trigonal SeS₂ (P3₂21) | ML-HSE | optical permittivity ε_opt 5.93
Th3N4 (Fd-3m), Y on Th's site | ML-HSE (remark: further charges may be stable) | acceptor level (0/-1) above Ev 0.10 eV
BeZnCd10Te4S8 (P-1) | ML-r²SCAN | modulus of rigidity 17.1 GPa
tetragonal Cu₂Te₃PdCl₁₈ (P4̄m2) | ML-HSE | predicted E_gap 2.14 eV
single-layer SnSe in contact with Cu₃Au(111) | ML-r2SCAN+rVV10 | ideal work of separation (unrelaxed) 1.01 J/m2
monoclinic MgGeAsP (Cc) | ML-r2SCANh | static dielectric constant κ 10.8
amorphous silver-germanium-selenium-sulfur (33 at.% Ag, 30 at.% Ge, 10 at.% Se and 27 at.% S) | ML-r2SCAN with HSE06's shift (remark: a learned potential made the glass; this method failed a lab check) | predicted Tauc-plot optical bandgap 0.82 eV
amorphous gallium-selenium-sulfur (22 at.% Ga, 52 at.% Se and 26 at.% S) | ML-r2SCAN with HSE06's shift (remark: a learned potential made the glass; this method failed a lab check) | predicted Tauc-plot optical bandgap 1.47 eV